These calculated values have been blurred a little, so none is exact.

Here the E_CBM - E(+2/+1) for the (H(i)–V(Zr)) defect complex in ordered Hf0.5Zr0.5O2 (Pc, atomically ordered alloy) (remark: the host may rearrange around v_Zr–H_i(+2); a lower state of v_Zr–H_i(+2) may be missing; the host may rearrange around v_Zr–H_i(+1)) is given by approximate HSE06 hybrid DFT as about 4.9 eV.
Within the approximate HSE06 hybrid DFT approximation, the E_CBM - E(+4/+2) for the (Sn(Zn)–Sn(Zn)) defect complex in wurtzite zinc oxide (P63mc) (remark: Sn_Zn–Sn_Zn(+4) may not be converged) takes the value 1.17 eV.
In the approximate HSE06 hybrid DFT description of C on As's site next to a vacancy of Al in zinc-blende AlAs (F-43m) (remark: C_As–v_Al can rearrange into a lower defect), the E_CBM - E(−2/−3) is 0.2 eV.
For reference, the approximate HSE06 hybrid DFT E_CBM - E(0/−1) for the (La(Hf)–Al(Si)) defect complex in hafnon (hafnium silicate) (remark: Al_Si–La_Hf can rearrange into a lower defect) is 6.87 eV.
The predicted E_CBM - E(−3/−4) for the (V(Ga)–Mg(Ga)) defect complex in zinc-blende gallium phosphide (remark: Mg_Ga–v_Ga can rearrange into a lower defect), using approximate HSE06 hybrid DFT, is 0.26 eV.
The value we adopt for the approximate HSE06 hybrid DFT E_CBM - E(0/−2) of the (Mg(Hf)–Mg(Hf)) defect complex in HfO2 (hafnium oxide) (Pca21) (remark: the host may rearrange around Mg_Hf–Mg_Hf(0)) is 4.5 eV.
For reference, the approximate HSE06 hybrid DFT E_CBM - E(0/−2) for Zn on Ga's site next to a vacancy of As in zinc-blende GaAs (F-43m) (remark: the host may rearrange around Zn_Ga–v_As(-2)) is about 0.4 eV.
Entry for the (V(O)–Ta(Zr)) defect complex in monoclinic zirconia: approximate HSE06 hybrid DFT E_CBM - E(+3/+2) = about 1.75 eV.
Applied to Be on Al's site next to Mg on Al's site in wurtzite AlN (P63mc), approximate HSE06 hybrid DFT gives the E_CBM - E(+1/0) as about 5.6 eV.
The approximate HSE06 hybrid DFT result for the E_CBM - E(0/−2) of Sr on Zr's site next to Sr on Zr's site in monoclinic ZrO2 (P21/c) (remark: the host may rearrange around Sr_Zr–Sr_Zr(0); the host may rearrange around Sr_Zr–Sr_Zr(-2)) is 4.1 eV.
According to approximate HSE06 hybrid DFT, the E_CBM - E(+1/−1) for the (Ta(Hf)–Mg(Hf)) defect complex in m-hafnium oxide (remark: the host may rearrange around Mg_Hf–Ta_Hf(+1)) equals about 4.01 eV.
Density functional theory with approximate HSE06 hybrid DFT puts the E_CBM - E(−1/−3) for F on O's site next to a vacancy of Zr in HfZrO4 (Pc, an ordered alloy) (remark: F_O–v_Zr can rearrange into a lower defect) at 3.61 eV.
We report the approximate HSE06 hybrid DFT E_CBM - E(−1/−2) for the (H(i)–V(O)) defect complex in monoclinic hafnium oxide (P21/c) as about 0.3 eV.
Q: What is the approximate HSE06 hybrid DFT E_CBM - E(0/−3) for the (V(Si)–F(O)) defect complex in zircon-type hafnium silicate (remark: the host may rearrange around F_O–v_Si(0); F_O–v_Si can rearrange into a lower defect)? A: about 4.7 eV.
Based on approximate HSE06 hybrid DFT, the E_CBM - E(+3/+1) for the (H(i)–V(O)) defect complex in cubic yttrium oxide (Ia-3) (remark: the atom fills the vacancy) is estimated at about 4.0 eV.
With approximate HSE06 hybrid DFT, the E_CBM - E(+5/+3) for C on O's site next to interstitial H in HfZrO4 (Pc, an ordered alloy) is about 2.7 eV.
